These calculated values have been blurred a little, so none is exact

{"compound": "m-ZrO2", "system": "O–Si complex (O(i)–Si(Zr))", "method": "approximate HSE06", "transition level (0/2-) below Ec [eV]": 2.66}
{"compound": "ferroelectric orthorhombic HfO2", "system": "H–H complex (H(i)–H(i))", "method": "approximate HSE06", "transition level (2+/0) below Ec [eV]": 2.35}
{"compound": "wurtzite AlN", "space_group": "P63mc", "system": "C on N's site next to Ga on Al's site", "method": "approximate HSE06", "donor level (+/0) below Ec [eV]": 4.86}
{"compound": "wurtzite GaN", "system": "Li–Fe complex (Li(Ga)–Fe(Ga))", "method": "approximate HSE06", "donor level (+/0) below Ec [eV]": 3.55}
{"compound": "ZrSiO4", "space_group": "I41/amd", "system": "Al–Al complex (Al(Si)–Al(Si))", "method": "approximate HSE06", "remark": "the host may rearrange around Al_Si–Al_Si(+1)", "donor level (+/0) below Ec [eV]": 6.12}
{"compound": "zinc-blende GaAs", "space_group": "F-43m", "system": "O on As's site next to a vacancy of Ga", "method": "approximate HSE06", "acceptor level (0/-) below Ec [eV]": 0.77}
{"compound": "h-BN", "space_group": "P63/mmc", "system": "H–O complex (H(i)–O(N))", "method": "approximate HSE06", "remark": "O_N–H_i(+2) is lower with its parts further apart", "double donor level (2+/+) below Ec [eV]": 4.95}
{"compound": "4H-SiC", "system": "S–P complex (S(C)–P(C))", "method": "approximate HSE06", "triple donor level (3+/2+) below Ec [eV]": 0.52}
{"compound": "α-quartz SiO2", "space_group": "P3221", "system": "N on O's site next to interstitial Na", "method": "approximate HSE06", "donor level (+/0) below Ec [eV]": 5.67}
{"compound": "α-CaF2", "system": "Ca vacancy (V(Ca))", "method": "approximate HSE06", "remark": "the host may rearrange around v_Ca(0)", "acceptor level (0/-) below Ec [eV]": 7.54}
{"compound": "zinc-blende GaSb", "system": "Si–Ga complex (Si(Sb)–Ga(Sb))", "method": "approximate HSE06", "double acceptor level (-/2-) below Ec [eV]": 0.12}
{"compound": "diamond cubic Si", "system": "H–Pt complex (H(i)–Pt(Si))", "method": "approximate HSE06", "acceptor level (0/-) below Ec [eV]": 0.45}
{"compound": "β-Ga2O3", "space_group": "C2/m", "system": "vacancy of Ga next to interstitial H", "method": "approximate HSE06", "remark": "v_Ga–H_i can rearrange into a lower defect", "double acceptor level (-/2-) below Ec [eV]": 1.89}
{"compound": "β-Si3N4", "system": "O–Si complex (O(i)–Si(N))", "method": "approximate HSE06", "remark": "Si_N–O_i(+3) can rearrange into a lower defect; the host may rearrange around Si_N–O_i(+3); Si_N–O_i(+1) can rearrange into a lower defect; the host may rearrange around Si_N–O_i(+1); Si_N–O_i can rearrange into a lower defect", "transition level (3+/+) below Ec [eV]": 4.42}
{"compound": "zircon-type HfSiO4", "system": "oxygen–hafnium divacancy (V(O)–V(Hf))", "method": "approximate HSE06", "triple acceptor level (2-/3-) below Ec [eV]": 2.31}
{"compound": "2H-WS2", "space_group": "P63/mmc", "system": "C on S's site next to N on S's site", "method": "approximate HSE06", "remark": "C_S–N_S(-2) has its parts in two layers; C_S–N_S(-3) has its parts in two layers; at or just beyond a band edge in HSE06", "triple acceptor level (2-/3-) below Ec [eV]": 0.26}
{"compound": "cubic Y2O3", "space_group": "Ia-3", "system": "H–Zr complex (H(i)–Zr(Y))", "method": "approximate HSE06", "transition level (2+/0) below Ec [eV]": 2.57}
{"compound": "c-In2O3", "system": "vacancy–Si complex (V(In)–Si(In))", "method": "approximate HSE06", "remark": "the host may rearrange around Si_In–v_In(+2); the host may rearrange around Si_In–v_In(+1)", "double donor level (2+/+) below Ec [eV]": 2.24}
{"compound": "sapphire (Al2O3)", "system": "vacancy–Ca complex (V(O)–Ca(Al))", "method": "approximate HSE06", "acceptor level (0/-) below Ec [eV]": 3.25}